Learned estimates of DFT results

Ag4HfO4 [P4_2/n, tetragonal]; ML-HSE06; predicted VBM–CBM gap 2.28 eV
In3Sb2Te4 [P2_1/c, monoclinic]; ML-DD-RSH-CAM with spin-orbit coupling; predicted VBM–CBM gap 0.80 eV
Cs4Ru3AuAl3H18 [I-43m, cubic]; ML-HSE06; predicted VBM–CBM gap 3.24 eV
PCl5 [P4/n]; ML-HSE06; predicted VBM–CBM gap 3.41 eV
TeRu12O51 [P1]; ML-HSE06; predicted VBM–CBM gap 2.32 eV
Tl2HgSiS4 [I-42m, tetragonal]; ML-HSE06; predicted VBM–CBM gap 1.64 eV
Sc16Zn3W2N22 [P-42_1m, tetragonal]; ML-DD-r²SCANH with spin-orbit coupling; predicted VBM–CBM gap 1.53 eV
CuSe2N8·H2O [C2/c]; ML-HSE06; predicted VBM–CBM gap 3.29 eV
Sr4TiNb4Pb3O22 [R32, rhombohedral]; ML-DD-r²SCANH with spin-orbit coupling; predicted VBM–CBM gap 3.70 eV
AgZrO [P3m1, trigonal]; ML-HSE06; predicted VBM–CBM gap 0.00 eV
Mo5H6Rh2O2 [Ibam, orthorhombic]; ML-HSE06; predicted VBM–CBM gap 0.00 eV
Pa2GeO6 [P-1]; ML-DD-r²SCANH; predicted VBM–CBM gap 3.38 eV
CoIr2O7 [P21]; ML-HSE06; predicted VBM–CBM gap 0.06 eV
Dy2NCl3 [Pbcn]; ML-HSE06 (remark: 4f levels left out); predicted VBM–CBM gap 4.92 eV
RbSrSi2NH6F22 [P1, triclinic]; ML-HSE06; predicted VBM–CBM gap 6.91 eV
Cs16YEr7Ga8Br48 [P2_1/c, monoclinic]; ML-HSE06 (remark: 4f levels left out); predicted VBM–CBM gap 3.60 eV